Machine-learning estimates, not calculations

According to estimated r2SCAN+rVV10, cubic YMg(100) on a PbFCl-type BaHCl(001) substrate (remark: this method failed a lab check: work of separation) has a work of separation of 0.5 J/m². According to estimated r2SCAN+rVV10, α-Ti₃SiC₂(0001) on a cubic LuMg(111) substrate has a work of separation of 4.1 J/m². According to estimated r2SCAN+rVV10, cubic RbBr(100) on a tetragonal RbAlF₄(001) substrate has a work of separation of 0.2 J/m². According to estimated r2SCAN+rVV10, Pmmn Cu3Ge(001) on P63/mmc Ti2InN(0001) has a work of separation of 4 J/m². According to estimated r2SCAN+rVV10, P-6m2 WC(10-10) on Fm-3m Fe3Al(100) has a work of separation of 6.1 J/m². At the estimated r2SCAN+rVV10 level, cubic FeCo(110) on a cubic Co₂MnSi(211) substrate shows a work of separation of 4.2 J/m². At the estimated r2SCAN+rVV10 level, trigonal TiTe₂(0001) on a cubic BP(110) substrate (remark: this method failed a lab check: work of separation) shows a work of separation of 0.3 J/m². According to estimated r2SCAN+rVV10, bcc Mo(110) on a fergusonite NdNbO₄(221̄) substrate (remark: this method failed a lab check: work of separation) has a work of separation of 1.8 J/m². According to estimated r2SCAN+rVV10, WC-type MoP(0001) on a monoclinic CuAl(112̄) substrate has a work of separation of 4.1 J/m². At the estimated r2SCAN+rVV10 level, cubic SrHg(110) on a zinc-blende BeTe(110) substrate (remark: this method failed a lab check: work of separation) shows a work of separation of 0.9 J/m². According to estimated r2SCAN+rVV10, P63/mmc Ta2GaC(0001) on Pm-3m Ba3SnO(110) has a work of separation of 1.5 J/m². At the estimated r2SCAN+rVV10 level, fcc Al(111) on a Heusler Co₂FeGa(111) substrate shows a work of separation of 4.2 J/m². At the estimated r2SCAN+rVV10 level, hexagonal Ti(0001) on a cubic Nb₃Sn(110) substrate shows a work of separation of 4.5 J/m². According to estimated r2SCAN+rVV10, cubic RuAl(100) on a fcc Ag(110) substrate has a work of separation of 2.9 J/m². At the estimated r2SCAN+rVV10 level, trigonal Ti₆O(0001) on a cubic MgAu(110) substrate shows a work of separation of 3.1 J/m². According to estimated r2SCAN+rVV10, rhombohedral Bi(0001) on a hexagonal CdSe(112̄0) substrate (remark: this method failed a lab check: work of separation) has a work of separation of 0.3 J/m².